Hf5Ga3/Si(111) stack; ML-r2SCAN with HSE06 band edges (remark: this method failed a lab check); electron Schottky barrier 0.37 eV
Nb3Rh/Ge(100) stack; ML-r2SCAN with HSE06 band edges (remark: this method failed a lab check); electron Schottky barrier 0.52 eV
V2H on SiGe(001); ML-r2SCAN with HSE06 band edges (remark: this method failed a lab check); electron Schottky barrier 0.65 eV
Rh3Se8 on BAs(001); ML-r2SCAN with HSE06 band edges (remark: this method failed a lab check); electron Schottky barrier 1.22 eV
Ni2In3/Si(100) stack, with N segregation; ML-r2SCAN with HSE06 band edges (remark: this method failed a lab check); electron Schottky barrier 0.60 eV
Rh2Sb/O-terminated diamond(111) stack; ML-r2SCAN with HSE06 band edges (remark: this method failed a lab check); electron Schottky barrier 3.94 eV
BeCo/GaP(100) stack; ML-r2SCAN with HSE06 band edges (remark: this method failed a lab check); electron Schottky barrier 1.17 eV
La3Sn7 on 6H-SiC(0001); ML-r2SCAN with HSE06 band edges (remark: this method failed a lab check); electron Schottky barrier 1.03 eV
HfN on α-Ga2O3(0001); ML-r2SCAN with HSE06 band edges (remark: this method failed a lab check); electron Schottky barrier 0.09 eV
Ni2Ge/GaN(10-10) stack; ML-r2SCAN with HSE06 band edges (remark: this method failed a lab check); electron Schottky barrier 1.14 eV
TiIr/InGaP2(001) stack; ML-r2SCAN with HSE06 band edges (remark: this method failed a lab check); electron Schottky barrier 0.66 eV
Au5Sn/c-BN(001) stack; ML-r2SCAN with HSE06 band edges (remark: this method failed a lab check); electron Schottky barrier 3.31 eV